monoclinic Hf5Zr3Ti10Pd3Rh3 (C2/m) was studied in ML-r2SCAN, where its average interband ε₂ between 800 and 2500 nm equals 47.8. monoclinic TeCa2Mo6 (C2/m) was studied in ML-r2SCAN, where its average interband ε₂ between 800 and 2500 nm equals 33.2. Within ML-r2SCAN, cubic VSb5P (F-43m) is found to have an average interband ε₂ between 800 and 2500 nm of 28.9. orthorhombic NbRu2B (Pnma) was studied in ML-r2SCAN, where its average interband ε₂ between 800 and 2500 nm equals 33.0. Ca2NiCu3Sb4 (P-4m2) was studied in ML-r2SCAN, where its average interband ε₂ between 800 and 2500 nm equals 22.4. Within ML-r2SCAN, orthorhombic Hf3MgO (Cmcm) is found to have an average interband ε₂ between 800 and 2500 nm of 26.6. BaLa19Bi6Te8Se6 (R-3m) was studied in ML-r2SCAN+rVV10, where its average interband ε₂ between 800 and 2500 nm equals 11.2. Within ML-r2SCAN, ScIn7Pd21Pt3 (Cm) is found to have an average interband ε₂ between 800 and 2500 nm of 49.3. orthorhombic Ba3In4Si (Cmcm) was studied in ML-r2SCAN, where its average interband ε₂ between 800 and 2500 nm equals 19.5. hexagonal HfRh6As4 (P-6m2) was studied in ML-r2SCAN, where its average interband ε₂ between 800 and 2500 nm equals 27.0. tetragonal Ni2GaMn4 (I4/mmm) was studied in ML-r2SCAN, where its average interband ε₂ between 800 and 2500 nm equals 28.9. tetragonal YNiTa5 (P4/mmm) was studied in ML-r2SCAN, where its average interband ε₂ between 800 and 2500 nm equals 49.5. Within ML-r2SCAN, orthorhombic NiPd3Ge2 (Cmc21) is found to have an average interband ε₂ between 800 and 2500 nm of 38.0. Within ML-r2SCAN, tetragonal PtPd7As2 (I4/mmm) is found to have an average interband ε₂ between 800 and 2500 nm of 45.2. tetragonal MnCe2Au (P4/mmm) was studied in ML-r2SCAN, where its average interband ε₂ between 800 and 2500 nm equals 36.1. Pd4Ge (I41/a) was studied in ML-r2SCAN, where its average interband ε₂ between 800 and 2500 nm equals 37.6. Within ML-r2SCAN, tetragonal CaMgRh (P4/nmm) is found to have an average interband ε₂ between 800 and 2500 nm of 27.1. Within ML-r2SCAN, rhombohedral Sc4Co2Mg (R-3m) is found to have an average interband ε₂ between 800 and 2500 nm of 30.7. Within ML-r2SCAN, orthorhombic Cr3Ir7 (Amm2) is found to have an average interband ε₂ between 800 and 2500 nm of 57.6. Sc9Ge4Ir2Pd3C3 (Amm2) was studied in ML-r2SCAN, where its average interband ε₂ between 800 and 2500 nm equals 24.6. hexagonal CaCoSb (P63mc) was studied in ML-r2SCAN, where its average interband ε₂ between 800 and 2500 nm equals 15.8. tetragonal La18Mg10Zn4GaAg3 (P-42m) was studied in ML-r2SCAN, where its average interband ε₂ between 800 and 2500 nm equals 42.0. Within ML-r2SCAN, Mg4Rh2SnSi (P-6m2) is found to have an average interband ε₂ between 800 and 2500 nm of 15.7. orthorhombic ZrScTiNi3Pt3 (Amm2) was studied in ML-r2SCAN, where its average interband ε₂ between 800 and 2500 nm equals 33.2.